Note: every value here is a machine-learned estimate of the named method's result; none was calculated or measured. Some random noise has been added.

The table lists the surrogate HSE06 interstitial trapping energy for silicon containing interstitial Ti attached to a vacancy decorated with three Al on adjacent substitutional sites (remark: all defects neutral) as 2.3 eV.
What does surrogate HSE06 give for the binding energy (positive if they attract) (between neutral defects) of a Cl–Na defect pair (Cl_Ge–Na_Ge) in diamond-cubic germanium (#227)? about 3.2 eV.
For a defect pair of a platinum interstitial and a carbon interstitial (Pt_i–C_i) in zinc-blende SiGe (#216, alloy with ordered site occupancy), the surrogate HSE06 association energy (energy released on pairing) for neutral defects is 1.2 eV.
Turning to the P–Fe complex (P_Ge–Fe_i) in diamond-cubic germanium (Fd-3m), the surrogate HSE06 binding energy (positive if they attract) (between neutral defects) amounts to 1.2 eV.
Modelling the Pt interstitial added to a complex of one vacancy and four Zn on adjoining lattice sites in diamond cubic Si (Fd-3m) with surrogate HSE06, one finds that the interstitial detachment energy (cost of moving the added interstitial far from the cluster, all species neutral) is 2.24 eV.
At the surrogate HSE06 level, the binding energy of the complex for neutral pair from neutral constituents (positive = bound) for a Ni interstitial defect next to substitutional Sn in α-germanium is about 0.44 eV.
Evaluating the E_b (positive if bound) for neutral defects for the S–Li complex (S(Si)–Liᵢ) in zinc-blende Si₀.₅Ge₀.₅ (F4̄3m, an ordered alloy) with surrogate HSE06 gives about 0.6 eV.
The surrogate HSE06 prediction for the overall binding energy of a vacancy decorated with one Te and three Bi on adjacent substitutional sites in diamond cubic Si (Fd-3m) (remark: all defects neutral) is 8.17 eV.
Question: For an interstitial S atom held at a dopant-vacancy complex of composition GeV in Si, what is the interstitial binding energy (relative to the existing neutral cluster and a distant neutral interstitial, positive if bound) in surrogate HSE06? Answer: about 5.1 eV.
Entry for the Co_i defect held at a vacancy whose nearest neighbours include four N in diamond-cubic Ge (Fd-3m): surrogate HSE06 capture energy (drop in energy on adding one neutral interstitial to the neutral cluster) = about 0.62 eV.
Property: trapping energy (energy released when the neutral cluster binds one more neutral interstitial); system: the complex formed when the O interstitial joins the BeV cluster in diamond-cubic Ge; surrogate HSE06 value: about 2.23 eV.
